Surrogate-model predictions

Task: estimate the estimated r2SCAN+rVV10 result for P4/nmm AgLaOS(102) on P-4m2 InGaAs2(100) [zincblende (110)].
Answer: work of separation (WoS) 0.78 J/m^2

Task: estimate the estimated r2SCAN+rVV10 result for full-Heusler Co₂MnSn(100) on a tetragonal CdSnP₂(110) substrate (remark: this method failed a lab check: work of separation).
Answer: work of separation (WoS) 2.79 J/m^2

Q: What does estimated r2SCAN+rVV10 give for cubic BAs(100) on a trigonal Li₂ZrF₆(101̄0) substrate?
A: The work of separation (WoS) is 0.53 J/m^2.

Task: estimate the estimated r2SCAN+rVV10 result for β-Ta₂N(0001) on a hexagonal AlB₂(0001) substrate.
Answer: work of separation (WoS) 7.2 J/m^2

Q: What does estimated r2SCAN+rVV10 give for tetragonal MoO₂(101) on a cubic RuAl(110) substrate?
A: The work of separation (WoS) is 2.63 J/m^2.

Q: What does estimated r2SCAN+rVV10 give for CaF2-type NiSi₂(110) on a tetragonal Mo₂B(001) substrate?
A: The work of separation (WoS) is 4.17 J/m^2.

Q: What does estimated r2SCAN+rVV10 give for P4/nmm LaSF(101) on C2/c NdB3O6(10-1)?
A: The work of separation (WoS) is 0.68 J/m^2.

Task: estimate the estimated r2SCAN+rVV10 result for cubic SrHg(110) on a tetragonal Sr₂ZnN₂(001) substrate (remark: this method failed a lab check: work of separation).
Answer: work of separation (WoS) 0.85 J/m^2

Q: What does estimated r2SCAN+rVV10 give for orthorhombic GeSe(100) on a cubic BaS(100) substrate?
A: The work of separation (WoS) is 0.51 J/m^2.

Q: What does estimated r2SCAN+rVV10 give for full-Heusler Co₂FeAl(111) on a cubic Laves phase NdMg₂(111) substrate?
A: The work of separation (WoS) is 3.11 J/m^2.

Task: estimate the estimated r2SCAN+rVV10 result for rhombohedral Pt₂Te₃(0001) on a cubic C(111) substrate (remark: this method failed a lab check: work of separation).
Answer: work of separation (WoS) 1.99 J/m^2

Q: What does estimated r2SCAN+rVV10 give for Pnma Ni2Si(100) on Fm-3m LiCl(100) (remark: this method failed a lab check: work of separation)?
A: The work of separation (WoS) is 0.88 J/m^2.

Task: estimate the estimated r2SCAN+rVV10 result for Im-3m Nb(111) on P-6m2 ZrTe(10-10).
Answer: work of separation (WoS) 2.03 J/m^2

Q: What does estimated r2SCAN+rVV10 give for hexagonal Hf(101̄1) on a wurtzite-derived Mg₂PN₃(100) substrate (remark: this method failed a lab check: work of separation)?
A: The work of separation (WoS) is 1.93 J/m^2.

Q: What does estimated r2SCAN+rVV10 give for I4/mmm Sr3Ti2O7(001) on Fm-3m GeTe(100)?
A: The work of separation (WoS) is 0.67 J/m^2.

Q: What does estimated r2SCAN+rVV10 give for cubic CoAl(110) on a hexagonal NbSe₂(0001) substrate?
A: The work of separation (WoS) is 1.48 J/m^2.

Q: What does estimated r2SCAN+rVV10 give for tetragonal AgAlSe₂(101) on a tetragonal CdGeAs₂(101) substrate?
A: The work of separation (WoS) is 0.76 J/m^2.

Q: What does estimated r2SCAN+rVV10 give for zinc-blende BN(110) on a monoclinic Cu₂GeSe₃(010) substrate?
A: The work of separation (WoS) is 0.3 J/m^2.

Q: What does estimated r2SCAN+rVV10 give for orthorhombic CaH₂(011) on a tetragonal Zr₃GeO₈(101) substrate?
A: The work of separation (WoS) is 1.86 J/m^2.

Task: estimate the estimated r2SCAN+rVV10 result for defect chalcopyrite ZnIn₂Se₄(001) on an orthorhombic RuAs₂(010) substrate.
Answer: work of separation (WoS) 0.93 J/m^2

Q: What does estimated r2SCAN+rVV10 give for hexagonal Si₃N₄(112̄0) on a hexagonal Al₅C₃N(0001) substrate?
A: The work of separation (WoS) is 1.11 J/m^2.

Task: estimate the estimated r2SCAN+rVV10 result for Ag(111) on Sr-ended SrZrO3(010) (orthorhombic perovskite structure) (remark: this method failed a lab check: a work of adhesion's change between two substrates).
Answer: interfacial cleavage energy 0.75 J/m^2

Q: What does estimated r2SCAN+rVV10 give for trigonal Mg₃Sb₂(011̄1) on a cubic Li₂Te(111) substrate?
A: The work of separation (WoS) is 0.32 J/m^2.

Task: estimate the estimated r2SCAN+rVV10 result for Al(111) bonded to CaO(110) (remark: this method failed a lab check: a work of adhesion's change between two substrates).
Answer: interfacial cleavage energy 1.73 J/m^2